Estimated by a model fitted to DFT

silicon, Se substituting Si and migrating via a Si vacancy [-2]; estimated HSE06; migration barrier 1.73 eV
HfSiO4, interstitial Co [+3], zircon-type; ML-r2SCAN; migration enthalpy 1.1 eV
zinc-blende BAs, interstitial vanadium diffusion, net charge 0; ML-estimated r2SCAN; migration barrier 1.71 eV
SiC [F-43m], migration of interstitial As, 3C, charge 0; ML-predicted r2SCAN; migration barrier 1.79 eV
wurtzite AlN, -4 state of Fe on Al moving with a neighbouring V_Al; ML-estimated r2SCAN; migration barrier 2.28 eV
Al2O3 [R-3c], vacancy-mediated lithium diffusion, corundum, on Al's site, paired with a vacancy of Al, charge -5; ML-predicted HSE06; hopping barrier for long-range diffusion 2.16 eV
ZnTe [F-43m], molybdenum migration by the interstitial mechanism, zinc-blende, charge +4; estimated HSE06; rate-limiting migration barrier 1.57 eV
InP [F-43m], interstitial Ru [0], zinc-blende; estimated r2SCAN; energy barrier for diffusion (excluding formation) 0.92 eV
Si2N2O [Cmc21], Re(i) in the +2 charge state, orthorhombic; ML-estimated r2SCAN; kinetic barrier to long-range diffusion 0.88 eV
TiN [Fm-3m], vacancy-mediated B diffusion, rock-salt, on N's site, paired with a vacancy of N; ML-r2SCAN; migration barrier 4.06 eV
wurtzite BeO, +2 state of diffusing S interstitials; ML-r2SCAN; kinetic barrier to long-range diffusion 1.9 eV
LaAlO3, diffusing Pt interstitials carrying total charge 0, rhombohedral; ML-estimated HSE06; rate-limiting migration barrier 1.41 eV
HfZrO4 [Pc], Ta interstitial with charge +3, ordered ferroelectric; ML-predicted r2SCAN; hopping barrier for long-range diffusion 2.35 eV